# Machine-learning estimates for materials that may not exist

crystal; symmetry; method; formation energy per atom [eV atom⁻¹]
Y2Co8Cu5Si3; F-43m; ML-DFT (r2SCAN); -0.20
LiAg2F6; C2/c; ML-DFT (r2SCAN); -1.65